Machine-learning estimates, not calculations

crystal, case, theory, binding energy (positive if they attract) (Mo_Hf(-1) + Y_Hf(-1) → Mo_Hf–Y_Hf(-2)) [eV]
monoclinic HfO2, nearest-neighbor pair of Y on the Hf site and Mo replacing a Hf atom, estimated HSE06, -0.19